## amorphous Ni54Zr46 oxide
ML-r2SCAN+rVV10 results
remark: a learned potential made the glass
mean nearest-neighbour bond distance: 2.107 Å

## glassy (Al$_2$O$_3$)$_{0.835}$(SiO$_2$)$_{0.128}$(HfO$_2$)$_{0.037}$
ML-r2SCAN+rVV10 results
remark: a learned potential made the glass
mean nearest-neighbour bond distance: 1.807 Å